# ML estimates for materials that may not exist

At the ML model of a learned potential level, a-Ge₅₉Te₈Se₃₃ (at.%) shows a ρ of 4.8 g/cm3. At the ML-r²SCAN level, the F-terminated diamond(100)–PtSn₄ interface shows a γ_int of -3.3 J/m^2.